Estimated by a model fitted to DFT

hexagonal WSe2 (tungsten diselenide) (space group P63/mmc), Cd(i) diffusion, bulk 2H, net charge 0; ML-estimated DFT-HSE06; migration barrier: 1.23 eV
La2O3 (space group P-3m1), Pd migration by the interstitial mechanism, hexagonal, charge 0; estimated DFT-r2SCAN; migration barrier: 0.76 eV
cubic GaP (gallium(III) phosphide) (space group F-43m), Sb(i) diffusion, zinc-blende, triply positive; ML-estimated DFT-r2SCAN; migration barrier: 1.6 eV
cubic Sc2O3 (scandium(III) oxide) (space group Ia-3), Se(i) diffusion, bixbyite, doubly negative; ML-estimated DFT-HSE06; migration barrier: 1.81 eV
tetragonal TiO2 (titania) (space group P42/mnm), vacancy-assisted diffusion of substitutional As on O sites, rutile, singly positive; surrogate DFT-r2SCAN; migration barrier: 2.03 eV
cubic CdTe (cadmium telluride) (space group F-43m), Ge(i) diffusion, zinc-blende, doubly positive; ML-estimated DFT-HSE06; migration barrier: 0.9 eV
cubic In2O3 (indium sesquioxide) (space group Ia-3), Co(i) diffusion, bixbyite, net charge 0; ML-DFT-r2SCAN; migration barrier: 0.67 eV
rhombohedral LaAlO3 (lanthanum aluminum oxide) (space group R-3c), H(i) diffusion, rhombohedral, singly positive; estimated DFT-HSE06; migration barrier: 0.5 eV
BAs (space group F-43m), Ge migration by the vacancy mechanism, zinc-blende, on B's site, paired with a vacancy of B, charge 0; ML-predicted DFT-r2SCAN; migration barrier: 3.84 eV
cubic CaF2 (calcium fluoride) (space group Fm-3m), Br(i) diffusion, fluorite-type, singly negative; ML-predicted DFT-r2SCAN; migration barrier: 0.86 eV
cubic GaAs (gallium(III) arsenide) (space group F-43m), Ta(i) diffusion, zinc-blende, singly positive; surrogate DFT-r2SCAN; migration barrier: 1.59 eV
ZnO (space group P63mc), Zr migration by the interstitial mechanism, wurtzite, charge +2; ML-estimated DFT-HSE06; migration barrier: 1.18 eV
trigonal GeO2 (germanium oxide) (space group P3121), N(i) diffusion, α-quartz, net charge 0; estimated DFT-r2SCAN; migration barrier: 1.31 eV
HfO2 (space group Pca21), Ag migration by the interstitial mechanism, polar orthorhombic, charge +2; estimated DFT-r2SCAN; migration barrier: 1.69 eV
SnO (space group P4/nmm), Lu migration by the interstitial mechanism, tetragonal, charge +3; surrogate DFT-r2SCAN; migration barrier: 1.03 eV
tetragonal HfSiO4 (hafnium orthosilicate) (space group I41/amd), Cu(i) diffusion, zircon-type, net charge 0; estimated DFT-r2SCAN; migration barrier: 0.2 eV